| Formula | Space group | Method | Remark | top zone-centre optical mode [1/cm] |
|---|---|---|---|---|
| Cu3Pd4PtRh4S16 | Imma | ML-r²SCAN | without LO-TO splitting | 398 |